Machine-learning estimates, not calculations

AgMg(110)/Ru-terminated RuSi(111) interface / ML-predicted r2SCAN+rVV10 (remark: this method has passed no lab check, and failed one on pairs that react) / reversible work per unit area to separate the interface into two free surfaces: 2.7 J/m^2
PrB₆(111) (Pm3̄m)/B₆As(011̄2) (R3̄m) junction / ML-predicted r2SCAN+rVV10 (remark: this method failed a lab check: work of separation) / work per unit area to separate the interface into two free surfaces: 2.3 J/m^2
NiSb₂(101) (Pnnm)/CaTe(100) (Fm3̄m) junction / ML-predicted r2SCAN+rVV10 (remark: this method failed a lab check: work of separation) / work per unit area to separate the interface into two free surfaces: 0.5 J/m^2
Ga(100) (Cmce)/Ru₇B₃(0001) (P6₃mc) junction / ML-predicted r2SCAN+rVV10 / work per unit area to separate the interface into two free surfaces: 4 J/m^2